Formula & Theory & Remark & Result \\
\hline
P42/mnm MgH2(110) on Pa-3 PtP2(100), fit 2 & ML-r2SCAN+rVV10 with HSE06 band edges & - & ΔE$_v$ (MgH$_2$ relative to PtP$_2$) -2.26 eV \\
film of zircon-type HfSiO$_4$(110) on hexagonal MoSe$_2$(0001), coincidence cell 2 & ML-r2SCAN+rVV10 with HSE06 band edges & - & ΔE$_v$ (HfSiO$_4$ relative to MoSe$_2$) -4.21 eV \\
film of cubic CoAl$_2$O$_4$(100) on cubic NaCl(100), coincidence cell 2 & ML-r2SCAN+rVV10 with HSE06 band edges & - & ΔE$_v$ (CoAl$_2$O$_4$ relative to NaCl) 1.53 eV \\
film of orthorhombic La$_3$TaO$_7$(001) on orthorhombic SrSnO$_3$(010) & ML-r2SCAN+rVV10 with HSE06 band edges & - & ΔE$_v$ (La$_3$TaO$_7$ relative to SrSnO$_3$) 0.58 eV \\
film of cubic ZrOS(110) on cubic ZnS(100) & ML-r2SCAN+rVV10 with HSE06 band edges & - & ΔE$_v$ (ZrOS relative to ZnS) -0.71 eV \\
film of tetragonal ZnGeAs$_2$(110) on TiO$_2$(100) [P4$_2$/mnm] & ML-r2SCAN+rVV10 with HSE06 band edges & - & ΔE$_v$ (ZnGeAs$_2$ relative to TiO$_2$) 2.86 eV \\
film of trigonal SiO$_2$(10-10) on TiO$_2$(101) [P4$_2$/mnm] & ML-r2SCAN+rVV10 with HSE06 band edges & - & ΔE$_v$ (SiO$_2$ relative to TiO$_2$) -1.62 eV \\
film of B1 MgO(100) on monoclinic Bi$_2$O$_3$(010) & ML-r2SCAN+rVV10 with HSE06 band edges & - & ΔE$_v$ (MgO relative to Bi$_2$O$_3$) -0.36 eV \\
Fm-3m RbI(100) on C2/m AlNbO4(001) & ML-r2SCAN+rVV10 with HSE06 band edges & - & ΔE$_v$ (RbI relative to AlNbO$_4$) 2.06 eV \\
film of pyrochlore Gd$_2$Sn$_2$O$_7$(110) on monoclinic Lu$_2$WO$_6$(001) & ML-r2SCAN+rVV10 with HSE06 band edges & 4f levels left out & ΔE$_v$ (Gd$_2$Sn$_2$O$_7$ relative to Lu$_2$WO$_6$) 0.09 eV \\
Fm-3m Rb2Te(111) on R-3c Al2O3(01-12) & ML-r2SCAN+rVV10 with HSE06 band edges & - & ΔE$_v$ (Rb$_2$Te relative to Al$_2$O$_3$) 2.90 eV \\
film of cubic NaCl(100) on trigonal BaZnO$_2$(01-12) & ML-r2SCAN+rVV10 with HSE06 band edges & - & ΔE$_v$ (NaCl relative to BaZnO$_2$) -1.81 eV \\
film of trigonal ZrS$_2$(0001) on orthorhombic InSbS$_3$(001) & ML-r2SCAN+rVV10 with HSE06 band edges & - & ΔE$_v$ (ZrS$_2$ relative to InSbS$_3$) -0.33 eV \\
film of monoclinic HfZrO$_4$(001) [ferroelectric hafnia (100)] on orthorhombic Y$_3$TaO$_7$(010) & ML-r2SCAN+rVV10 with HSE06 band edges & - & ΔE$_v$ (HfZrO$_4$ relative to Y$_3$TaO$_7$) -1.59 eV \\
Pm-3m Ca3SnO(110) on I-42d CuAlS2(110) & ML-r2SCAN+rVV10 with HSE06 band edges & - & ΔE$_v$ (Ca$_3$SnO relative to CuAlS$_2$) 2.46 eV \\
film of vacancy-ordered double perovskite Cs$_2$ZrCl$_6$(111) on rhombohedral MoS$_2$(0001) & ML-r2SCAN+rVV10 with HSE06 band edges & - & ΔE$_v$ (Cs$_2$ZrCl$_6$ relative to MoS$_2$) -2.15 eV \\
film of hexagonal WSe$_2$(0001) on cubic SiC$_2$N$_4$(100) & ML-r2SCAN+rVV10 with HSE06 band edges & - & ΔE$_v$ (WSe$_2$ relative to SiC$_2$N$_4$) 2.22 eV \\
film of cubic ZnSe(110) on rhombohedral NaInSe$_2$(10-14) & ML-r2SCAN+rVV10 with HSE06 band edges & - & ΔE$_v$ (ZnSe relative to NaInSe$_2$) 0.48 eV \\
film of scheelite HfGeO$_4$(001) on hexagonal InGaO$_3$(10-10) & ML-r2SCAN+rVV10 with HSE06 band edges & - & ΔE$_v$ (HfGeO$_4$ relative to InGaO$_3$) -1.12 eV \\
film of rhombohedral RbLuS$_2$(0001) on cubic AlAs(110) & ML-r2SCAN+rVV10 with HSE06 band edges & - & ΔE$_v$ (RbLuS$_2$ relative to AlAs) 1.37 eV \\
film of cubic SrO(100) on hexagonal LaBr$_3$(10-11) & ML-r2SCAN+rVV10 with HSE06 band edges & - & ΔE$_v$ (SrO relative to LaBr$_3$) 2.53 eV \\
film of cubic NaBr(100) on orthorhombic Sr$_3$As$_4$(110) & ML-r2SCAN+rVV10 with HSE06 band edges & - & ΔE$_v$ (NaBr relative to Sr$_3$As$_4$) -3.17 eV \\
film of cubic NaBr(100) on hexagonal LaSeF(0001) & ML-r2SCAN+rVV10 with HSE06 band edges & - & ΔE$_v$ (NaBr relative to LaSeF) -1.84 eV \\
R-3 CaSnF6(11-20) on Fm-3m BaSe(100) & ML-r2SCAN+rVV10 with HSE06 band edges & - & ΔE$_v$ (CaSnF$_6$ relative to BaSe) -5.85 eV \\
P4/nmm SnO(001) on P43212 Cu2S(100) & ML-r2SCAN+rVV10 with HSE06 band edges & - & ΔE$_v$ (SnO relative to Cu$_2$S) 0.51 eV \\
film of wurtzite-stannite Cu$_2$ZnSiS$_4$(010) on cubic SrSe(100) & ML-r2SCAN+rVV10 with HSE06 band edges & - & ΔE$_v$ (Cu$_2$ZnSiS$_4$ relative to SrSe) -0.16 eV \\
film of cubic CeO$_2$(110) on monoclinic MgWO$_4$(110) & ML-r2SCAN+rVV10 with HSE06 band edges & - & ΔE$_v$ (CeO$_2$ relative to MgWO$_4$) 0.44 eV \\
film of cubic SrN$_2$O$_6$(111) on tetragonal CdSnP$_2$(110) & ML-r2SCAN+rVV10 with HSE06 band edges & - & ΔE$_v$ (SrN$_2$O$_6$ relative to CdSnP$_2$) -4.36 eV \\
R-3c IrF3(01-12) on R-3m NaInS2(10-14), fit 2 & ML-r2SCAN+rVV10 with HSE06 band edges & - & ΔE$_v$ (IrF$_3$ relative to NaInS$_2$) 0.23 eV \\
Fm-3m SrF2(110) on Pa-3 MgTe2(110), fit 2 & ML-r2SCAN+rVV10 with HSE06 band edges & - & ΔE$_v$ (SrF$_2$ relative to MgTe$_2$) -5.31 eV \\
Pna21 CdP2(100) on Fd-3m Ge(111) & ML-r2SCAN+rVV10 with HSE06 band edges & - & ΔE$_v$ (CdP$_2$ relative to Ge) -1.08 eV \\
I-42d CuBS2(110) on P213 ZrOS(110) & ML-r2SCAN+rVV10 with HSE06 band edges & - & ΔE$_v$ (CuBS$_2$ relative to ZrOS) 1.25 eV \\